Estimates, from a fitted model

# ML-estimated elastic stiffness constant C11 of NbTiF: 259 GPa
# ML-estimated elastic stiffness constant C11 of VMnNi: 194 GPa